Estimates, from a fitted model

Columns: ML-estimated melting point T_m [K]; ML-estimated mean atomic volume [Å³ per atom]
Cd0.9Be0.1Se: 1367, 26.6
GaH3 [P2_1/c]: 221, 13.43
MgTlCl3: 707, 25.0
AuI3: 504, 37.5
LaH0.92I1.98Br0.02: 1100, 31.0
Sm26Rh8Ga9: 1128, 25.5
Ca9Lu2C4Cl8: 1453, 22.0
YMo7: 2322, 16.77
Tl4GeTe3 [I4/mcm]: 796, 31.0
Cs2Re3Ni2Se7Cl13: 687, 26.4
Si3Rh [Im-3]: 1222, 14.62
Sb3Os2 [Pbcn]: 1640, 20.4
Zr2O: 2393, 15.82
Na2FeSnSe4: 940, 26.6
In11Cu6Te17: 1007, 31.0
TaC0.8835Si0.0465: 3496, 11.33
CoGe2 [Cmcm]: 1129, 14.42
EuTl: 1253, 31.0
Fe10SmTa2: 1690, 13.72
SmIn2P8: 1195, 20.8
ScAl4Zn3 [P4/mmm]: 1167, 16.62
La3Co4Si13: 1597, 16.17
Sc2Si4N6C: 2127, 10.80
K2Sb4Se7: 773, 30.0
SrSm2SiTeO9: 1861, 13.26
K3EuBr6: 905, 36.6
SrCdSnS4: 1261, 25.8
MgSi3 [Pm-3m]: 1016, 17.55
Dy2Mn3As4: 1684, 20.7
MgIr3Bi2Se: 1277, 20.3
H16IrRu13: 1165, 8.01
Pr4SiNi: 1114, 27.1